Task: estimate the ML-r²SCAN+rVV10 with HSE06 band edges result for I-42d AgAlSe2(101) on P6/mmm Li3N(10-10).
Answer: conduction offset (film less substrate) -0.57 eV

Task: estimate the ML-r²SCAN+rVV10 result for KS4 (space group C2).
Answer: Debye temperature of the mean phonon frequency 389 K